# Machine-learning estimates for materials that may not exist (not calculations)

ML-r2SCAN+rVV10 gives Ni(111) on RhSi(001) (FeSi structure) (remark: this method failed a lab check) an equilibrium contact angle of 58 degrees.

ML-r2SCAN+rVV10 predicts that Re(0001) bonded to Ta2O5(111) (remark: this method failed a lab check) has an equilibrium contact angle of 123 degrees.

ML-r2SCAN+rVV10 predicts that Al3Sc(111) on W-ended WC(0001) (tungsten carbide structure) (remark: this method failed a lab check) has an equilibrium contact angle of 0 degrees.

ML-r2SCAN+rVV10 predicts that Re(0001) on ZrSi(210) (FeB structure) (remark: this method failed a lab check) has an equilibrium contact angle of 75 degrees.

ML-r2SCAN+rVV10 gives V(110) on C-ended Ti3AlC(001) (antiperovskite structure) (remark: this method failed a lab check) an equilibrium contact angle of 58 degrees.

ML-r2SCAN+rVV10 gives K(110) bonded to 4H-type SiC(11−20) (remark: this method failed a lab check) an equilibrium contact angle of 2 degrees.

ML-r2SCAN+rVV10 gives V(110) bonded to CaMoO4(112) (remark: this method failed a lab check) an equilibrium contact angle of 98 degrees.

ML-r2SCAN+rVV10 gives Pb(001) bonded to Li2SiO3(100) (remark: this method failed a lab check) an equilibrium contact angle of 115 degrees.

ML-r2SCAN+rVV10 gives Pt(001) bonded to LiTaO3(10−10) (remark: this method failed a lab check) an equilibrium contact angle of 121 degrees.

ML-r2SCAN+rVV10 predicts that Tl(0001) bonded to corundum-type In2O3(11−20) (remark: this method failed a lab check) has an equilibrium contact angle of 18 degrees.

ML-r2SCAN+rVV10 gives Cd(0001) on Ti-ended Ti3SiC2(0001) (312 MAX structure) (remark: this method failed a lab check) an equilibrium contact angle of 0 degrees.

ML-r2SCAN+rVV10 predicts that Au(111) bonded to TiN(001) (remark: this method failed a lab check) has an equilibrium contact angle of 68 degrees.